Estimates for ideal, clean interfaces

R-3m Bi<sub>2</sub>Te<sub>2</sub>S (0001) deposited on P4/nmm LaOF (101) / ML-r²SCAN+rVV10 / work of separation 0.34 J m⁻²
Pm-3m LaCd (110) deposited on Fddd BaAu<sub>2</sub>P<sub>4</sub> (001) / ML-r²SCAN+rVV10 (remark: this method failed a lab check: work of separation) / work of separation 2.23 J m⁻²